Machine-learning estimates, not calculations

## I4/mcm W2B(101) on P-6m2 TaN(10-10)
ML-estimated r2SCAN+rVV10 results
work of separation: 3.7 J/m²

## cubic TaC(100)/rhombohedral GeSb<sub>2</sub>Te<sub>4</sub>(0001) interface
ML-estimated r2SCAN+rVV10 results
remark: this method failed a lab check: work of separation
work of separation: 0.68 J/m²